Estimated by a model fitted to DFT

Calculations on Pm-3m TbZn(100) on Pm-3n Mo3Si(100) with ML-estimated r2SCAN+rVV10 yield a work of separation of 4 J/m².
With ML-estimated r2SCAN+rVV10, we obtain for tetragonal MnGa(001)/cubic LaS(100) a work of separation of 1.6 J/m².
Calculations on Ibam V6Si5(011) on Cmcm DyCl3(010) with ML-estimated r2SCAN+rVV10 (remark: this method failed a lab check: work of separation) yield a work of separation of 0.8 J/m².
Calculations on Pm-3m TmMg(100) on P21/c TaON(100) with ML-estimated r2SCAN+rVV10 (remark: this method failed a lab check: work of separation) yield a work of separation of 3.2 J/m².